Properties predicted by machine learning for possibly hypothetical materials (not simulated directly):

[ML-DFT (r2SCAN)] intermetallic Hf₂CoCu (space group P2₁/m, no. 11), V_Co⁰ defect, Co-rich limit: E_f = 1.66 eV
[ML-DFT (r2SCAN)] magnesium scandium nitride MgSc₃N₄ (space group Pm3̄m, no. 221), V_Mg⁰ defect, Mg-rich limit: E_f = 5.24 eV